# Approximate values from a learned model for known or invented materials

- a-GaSiSe (atomic ratio Ga:Si:Se = 7:21:72): an ML model of a learned potential mass density 3.5 g/cm3
- In2Rh5Ca(103) (Immm): an ML model of the study of adsorption in HSE06 (starting from r2SCAN's structures) hydrogen adsorption energy calculated with the HSE06 hybrid functional -0.9 eV
- P2/c InTaO4(11-1)/Immm RbO(001) interface: ML-r2SCAN+rVV10 (remark: this method failed a lab check) work of separation 0.4 J/m²
- Pd(111) on top of C-terminated Ti3AlC(001): ML-r2SCAN+rVV10 (remark: this method failed a lab check) work of separation 4.4 J/m²
- P42/mnm SnO2(100) with an I41/a CaMoO4(001) overlayer, lattice match 2: ML-r2SCAN+rVV10 with HSE06 band edges VBO (CaMoO4 − SnO2) -0.2 eV
- MgPo2F10 (C2/c): ML-HSE estimated band gap 6.4 eV
- Hf7B6CN2 (Cmmm): ML-r²SCAN intraband plasma frequency 3.6 eV
- Cmcm ZrSi(010)/P4mm BaTiO3(100) interface: ML-r2SCAN+rVV10 (remark: this method failed a lab check) work of separation 1.6 J/m²